# Properties predicted by machine learning for materials that may not exist

ML-r2SCAN+rVV10 gives La₃C₂ in P3̄m1 a bulk modulus B_0 of 36.8 GPa.

ML-r2SCAN gives Ta11Al4 in P-1 an estimated band gap of 0.00 eV.

ML-r2SCAN+rVV10 gives CdSeHAt in Pmn2₁ an estimated band gap of 1.53 eV.

ML-r2SCAN+rVV10 gives bilayer AlGeTe (remark: this method failed a lab check) a reversible work of separation per unit interface area of 0.241 J/m².